Estimated by a model fitted to DFT

When the complex formed by Al on the Zn site and interstitial Zn in ZnO is calculated with surrogate HSE06, the E_b for (Al_Zn-Zn_i)^+3 from Al_Zn^+1 + Zn_i^+2 (energy released on pairing) is -1.08 eV.
We ran surrogate HSE06 on the complex formed by substitutional Ag and substitutional Ag in Si and found that its E_b for (Ag_Si-Ag_Si)^0 from Ag_Si^0 + Ag_Si^0 (energy released on pairing) is 1.71 eV.